Neural-network predictions (not calculations):

film of Ag(001) on trigonal boria-structured B2O3(01−11)
functional: ML-r²SCAN+rVV10
remark: this method failed a lab check
work of separation: 0.33 J/m²

orthorhombic Cu2SnTe3(010) on top of cubic FeCo(110)
functional: ML-r²SCAN+rVV10
remark: this method failed a lab check
work of separation: 1.93 J/m²

amorphous W89Hf11 oxide
functional: ML-r²SCAN
remark: a learned potential made the glass
static dielectric constant: 11.4

rhombohedral MgTiO3(0001) on top of hexagonal MoTe2(0001)
functional: ML-r²SCAN+rVV10
remark: this method failed a lab check
work of separation: 0.43 J/m²

Fe3Pt on ZnS(001)
functional: ML-r²SCAN
interface energy: 2.00 J/m²

monoclinic Ba4Ti5Al4PoO22 [P21/c]
functional: ML-HSE06
static permittivity: 17.7

cubic MgOsAl(331) slab [F-43m]
functional: ML-r²SCAN
surface energy: 1.38 J/m2

C13H17ClN4O3 [P-1]
functional: ML-r²SCAN+rVV10
hole mass: 9.7 m_e

LiRa2ReO6 [Fm-3m]
functional: ML-r²SCAN
bulk modulus: 88 GPa

hexagonal K6SbP [P-6m2]
functional: ML-r²SCAN+rVV10
mean electron mass: 0.174 m_e

trigonal Ag3Ge2 [P-3]
functional: ML-r²SCAN
predicted band gap: 0.00 eV

cubic TiPtGe [F-43m], C atom occupying a Ge lattice site (C_Ge)
functional: ML-HSE06
remark: further charges may be stable
transition level above valence band (+1/0): 0.19 eV

hexagonal KLuBe6Se4S4 [P63/mmc], temperature: 300
functional: ML-r²SCAN
mean lattice thermal conductivity with one isotope of each element at 300 K by the Boltzmann equation in r2SCAN: 8.3 W/(m K)

Ta4Al2C [Fd-3m]
functional: ML-r²SCAN
bulk modulus: 213 GPa

Hf4MnRh3 [P4/mmm]
functional: ML-r²SCAN
predicted band gap: 0.00 eV

ZnGaAsS [Pmm2]
functional: ML-r²SCAN, quasi-harmonic to first order
mean linear thermal expansion at 300 K by r2SCAN: 7.6 10⁻⁶/K

hexagonal NiPt3(0001) slab [P63/mmc]
functional: ML-r²SCAN
work function: 5.45 eV

trigonal Ba5La2Ni17 [P3m1], neutral vacant Ni site (Va_Ni), Ni-rich limit
functional: ML-r²SCAN
defect formation energy: 0.12 eV

amorphous Si79Ta21 oxide
functional: ML-HSE06
remark: a learned potential made the glass
predicted gap with tail states: 5.49 eV

monoclinic K10Zn6Ni4O15 [C2/m]
functional: ML-r²SCAN
static permittivity: 10.1

monoclinic LiLa2AgTe4 [P21], neutral vacant Te site (Va_Te), Te-rich limit
functional: ML-r²SCAN+rVV10
defect formation energy: 2.85 eV

orthorhombic BaMnO2Cl [Cmcm]
functional: ML-r²SCAN+U
shear modulus: 24.5 GPa

CoSb [Pnma], (102) surface
functional: ML-r²SCAN
surface energy: 1.02 J/m2

tetragonal Sc2Zr8O19 [P-4m2]
functional: ML-r²SCAN+rVV10
shear modulus: 83 GPa